# Properties predicted by machine learning for possibly hypothetical materials (not first-principles results)

Rb2Y2Mo3O13 in C2/m; ML-r2SCAN+rVV10; energy separation between the two lowest conduction bands: 0.04 eV
K3AgSe2 in Ibam; ML-r2SCAN meta-GGA; energy separation between the two lowest conduction bands: 1.25 eV
Zr2Be8Cu2Bi2O17 in P63mc; ML-r2SCAN meta-GGA; energy separation between the two lowest conduction bands: 0.00 eV
Na3InO3 in P-1; ML-r2SCAN meta-GGA; energy separation between the two lowest conduction bands: 2.47 eV
Mg15ZnS16 in Cmm2; ML-r2SCAN meta-GGA; energy separation between the two lowest conduction bands: 0.63 eV
HfMoWO8 in P-3; ML-r2SCAN meta-GGA; energy separation between the two lowest conduction bands: 0.03 eV
KInZnI6 in P-31c; ML-r2SCAN+rVV10; energy separation between the two lowest conduction bands: 0.04 eV
C2H4AgN3S2 in P2_1/c; ML-r2SCAN+rVV10; energy separation between the two lowest conduction bands: 0.00 eV
Ge5SiO12 in P-1; ML-r2SCAN meta-GGA; energy separation between the two lowest conduction bands: 2.58 eV
K3NiBr2 in I4/mmm; ML-r2SCAN+rVV10; energy separation between the two lowest conduction bands: 0.71 eV
Sr6Ca7I26 in C2/m; ML-r2SCAN meta-GGA; energy separation between the two lowest conduction bands: 0.10 eV
Zn2Mn3O8 in P6_3mc; ML-r2SCAN+U; energy separation between the two lowest conduction bands: 0.07 eV
MgFeO(AsO4) in P31m; ML-r2SCAN meta-GGA; energy separation between the two lowest conduction bands: 0.09 eV
KRu(CO3)(PO4) in P2_1; ML-r2SCAN meta-GGA; energy separation between the two lowest conduction bands: 0.02 eV
C14H7LiS8 in P21/c; ML-r2SCAN+rVV10; energy separation between the two lowest conduction bands: 0.00 eV
Ba2V4CoTeO15 in P2_1; ML-r2SCAN+rVV10; energy separation between the two lowest conduction bands: 0.03 eV
MgCd2Ir6Se12 in P2_12_12_1; ML-r2SCAN+rVV10; energy separation between the two lowest conduction bands: 0.11 eV
KHGeO3 in Cmce; ML-r2SCAN meta-GGA; energy separation between the two lowest conduction bands: 1.56 eV
Y3Al5HfO14 in I4_122; ML-r2SCAN meta-GGA; energy separation between the two lowest conduction bands: 0.31 eV
CsInHfF6 in P312; ML-r2SCAN meta-GGA; energy separation between the two lowest conduction bands: 1.09 eV
Na3AlF6 (sodium aluminum hexafluoride) in P2_1/c; ML-r2SCAN meta-GGA; energy separation between the two lowest conduction bands: 1.74 eV
C6H8AgBCl4N4 in P-1; ML-r2SCAN+rVV10; energy separation between the two lowest conduction bands: 0.07 eV
LiSr2AsH2 in P2_12_12_1; ML-r2SCAN meta-GGA; energy separation between the two lowest conduction bands: 0.03 eV
CaIn(BF4)F2 in P1; ML-r2SCAN+rVV10; energy separation between the two lowest conduction bands: 1.45 eV
KHCr2O7 in P1; ML-r2SCAN meta-GGA; energy separation between the two lowest conduction bands: 0.05 eV
C19I16ClRh in C2; ML-r2SCAN+rVV10; energy separation between the two lowest conduction bands: 0.20 eV
C10H8Cl2N2S2Sn in C2/c; ML-r2SCAN+rVV10; energy separation between the two lowest conduction bands: 0.01 eV
Ba2CaBi2 in Cmc2_1; ML-r2SCAN+rVV10; energy separation between the two lowest conduction bands: 0.50 eV
Ba4AsI5 in C2/m; ML-r2SCAN+rVV10; energy separation between the two lowest conduction bands: 0.44 eV
Si24H18Cl4N2O8 in P-1; ML-r2SCAN+rVV10; energy separation between the two lowest conduction bands: 0.07 eV
Sm3MnAlS7 in P6_3; ML-r2SCAN meta-GGA; energy separation between the two lowest conduction bands: 0.08 eV
Rb6CaP9N3 in C2/m; ML-r2SCAN meta-GGA; energy separation between the two lowest conduction bands: 0.15 eV